{"compound": "Y8La23SbO48", "space_group": "P2", "method": "ML-DFT-r2SCAN", "incompressibility [GPa]": 123}
{"compound": "Cu2MgSiSeS3", "space_group": "P-1", "method": "ML-DFT-r2SCAN", "incompressibility [GPa]": 71}
{"compound": "Ca2ZnGe3", "space_group": "P6/mmm", "method": "ML-DFT-r2SCAN", "incompressibility [GPa]": 56}
{"compound": "Na2V(PO4)2", "space_group": "P-3", "method": "ML-DFT-r2SCAN", "incompressibility [GPa]": 65}
{"compound": "TiBi2H", "space_group": "R3m", "method": "ML-DFT-r2SCAN", "incompressibility [GPa]": 38.9}
{"compound": "Ba2SrI6", "space_group": "P-62m", "method": "ML-r2SCAN+rVV10", "incompressibility [GPa]": 25.1}
{"compound": "Ag16Be7HgGe8S32", "space_group": "C2", "method": "ML-DFT-r2SCAN", "incompressibility [GPa]": 66}
{"compound": "La4P3O4", "space_group": "Amm2", "method": "ML-DFT-r2SCAN", "incompressibility [GPa]": 79}